Machine-learning estimates for known or invented materials (not calculations):

We ran ML-HSE on NiGeSe3 [C2/m] and found that its estimated least direct gap is 1.89 eV.
We ran ML-r²SCAN+rVV10 on Na2Mg6CdSe2S6 [Pm] and found that its estimated least direct gap is 2.93 eV.
When BBi₂Ti₃P₆O₂₄ [P1, triclinic] is calculated with ML-HSE, the estimated least direct gap is 1.66 eV.
We ran ML-r²SCAN+U on NpLaBa₂S₆ [P2₁/c, monoclinic] and found that its estimated least direct gap is 1.01 eV.
We ran ML-HSE on LiBaAsS₄ [I-4, tetragonal] and found that its estimated least direct gap is 3.10 eV.
We ran ML-HSE on AgKS₅ [Ibam, orthorhombic] and found that its estimated least direct gap is 2.60 eV.
We ran ML-r²SCAN+rVV10 on Al3In2H5Se2S3 [P-1] and found that its estimated least direct gap is 2.87 eV.
We ran ML-r²SCAN on Pb₂Ag₃LiC₄O₁₂ [C2/c, monoclinic] and found that its estimated least direct gap is 2.91 eV.
We ran ML-HSE06+D3 on Mn₂Mg₃TeSe₄ [Imm2, orthorhombic] and found that its estimated least direct gap is 3.01 eV.
We ran ML-r²SCAN+U on HgCu₂Sc₃Ac₂O₁₁ [R3m, rhombohedral] and found that its estimated least direct gap is 0.34 eV.
When ThCuKSeS₂ [P-1, triclinic] is calculated with ML-r²SCAN+rVV10, the estimated least direct gap is 1.93 eV.
We ran ML-HSE on LiN₃O₈ [Pm-3m, cubic] and found that its estimated least direct gap is 4.82 eV.
When Cr₃SnGeMoO₁₁ [P2₁/m, monoclinic] is calculated with ML-r²SCAN+U, the estimated least direct gap is 1.36 eV.
We ran ML-r²SCAN on RuMg₂CaH₈ [P-3m1, trigonal] and found that its estimated least direct gap is 3.18 eV.
When ordered In₀.₂₅Ga₀.₇₅N [P6₃mc, hexagonal] is calculated with ML-r²SCAN, the estimated least direct gap is 1.25 eV.
When Ti4In2NiSb2Pd3 [I-42d] is calculated with ML-HSE, the estimated least direct gap is 0.70 eV.